Estimated by a model fitted to DFT

1. hexagonal La2O3 (P-3m1), C on O's site next to Si on La's site: ML-HSE06 E_b (neutral pair from neutral constituents, energy released on pairing) 3.08 eV
2. InP, B on the In site paired with the Be interstitial: ML-estimated HSE06 E_b (Fermi energy at the conduction band edge, energy released on pairing) 0.8 eV
3. wurtzite BeO (P63mc, no. 186), Ge on the Be site paired with In on the Be site: estimated HSE06 E_b (Fermi energy at the valence band edge, energy released on pairing) -1.61 eV
4. rutile TiO2, P on the Ti site paired with the Be interstitial: ML-predicted HSE06 E_b (P_Ti^{-1} + Be_i^{+2} -> (P_Ti-Be_i)^{+1}, energy released on pairing) 0.69 eV
5. low quartz (SiO2), Ag on the Si site paired with Ga on the Si site: surrogate HSE06 (remark: shallow levels aren't counted) transition level ε(-1/-2) measured from the VBM 2.76 eV
6. 4H-SiC (P63mc, no. 186), vanadium on the Si site paired with vanadium on the Si site: ML-estimated HSE06 (remark: shallow levels aren't counted) transition level ε(0/-1) measured from the VBM 2.03 eV
7. HfO2 (Pca21, no. 29), P on the Hf site paired with Ti on the Hf site: surrogate HSE06 E_b (P_Hf^{-3} + Ti_Hf^{-1} -> (P_Hf-Ti_Hf)^{-4}, energy released on pairing) 0.02 eV
8. In2O3 (Ia-3), Ge migration by the interstitial mechanism, bixbyite, charge 0: ML-r²SCAN migration barrier 1.04 eV
9. InGaZnO4 (P2/m), Lu on Ga's site next to Mg on Ga's site, an ordered alloy: surrogate HSE06 E_b (Lu_Ga^{+1} + Mg_Ga^{0} -> (Lu_Ga-Mg_Ga)^{+1}, energy released on pairing) 0.27 eV
10. GaSb, Li on the Ga site paired with the Be interstitial: ML-HSE06 E_b (neutral pair from neutral constituents, energy released on pairing) 2.17 eV
11. HfSiO4 (I41/amd, no. 141), interstitial As (As_i) diffusion, zircon-type, q=+1: surrogate HSE06 migration barrier 0.76 eV
12. Si, substitutional P impurity paired with the Li interstitial: ML-estimated HSE06 E_b (P_Si^{+1} + Li_i^{+1} -> (P_Si-Li_i)^{+2}, energy released on pairing) -0.55 eV